# Neural-network predictions for real and hypothetical materials

[ML-r2SCAN] Rb3NaMo2O8 (rubidium sodium molybdenum oxide) in P-3m1: energy of formation = -2.25 eV/atom
[ML-r²SCAN+rVV10] Ca40Sb15As2P3I20 in P3m1: energy of formation = -1.52 eV/atom
[ML-r²SCAN+rVV10] SnGeCl4 in C2/m: energy of formation = -1.02 eV/atom
[ML-r²SCAN+rVV10] Hf4LiN (hafnium lithium nitride) in I41md: energy of formation = -0.61 eV/atom
[ML-r2SCAN] CsRbGd2O4 (cesium rubidium gadolinium oxide) in P-6m2: energy of formation = -2.83 eV/atom
[ML-r2SCAN] Ca6SiO8 in Fm-3m: energy of formation = -3.14 eV/atom
[ML-r2SCAN] Ba4MnNi4Pt13 in P63: energy of formation = -0.56 eV/atom
[ML-r2SCAN] YCu4As2 (yttrium copper arsenide) in P42/mnm: energy of formation = -0.49 eV/atom
[ML-r2SCAN] intermetallic Zr4PdGa in I422: energy of formation = -0.47 eV/atom
[ML-r2SCAN] intermetallic NbMnCo2 in Fm-3m: energy of formation = -0.19 eV/atom
[ML-r2SCAN] MgSi9B18Ru2 in Pmm2: energy of formation = -0.10 eV/atom
[ML-r2SCAN] Ta11BiN12 (tantalum bismuth nitride) in R32: energy of formation = -1.11 eV/atom
[ML-r2SCAN] Ag2CuVSe2S2 in C2: energy of formation = -0.49 eV/atom
[ML-r2SCAN] CuMnTeO6 in P-31c: energy of formation = -1.19 eV/atom
[ML-r²SCAN+rVV10] intermetallic Th3Al in Pm-3m: energy of formation = -0.16 eV/atom
[ML-r2SCAN] Ca6Mn10Al3BiO30 in P21/c: energy of formation = -2.55 eV/atom